γ-Ca$_{3}$P$_{2}$O$_{8}$; ML-r²SCAN; crystal density: 3.52 g/cm3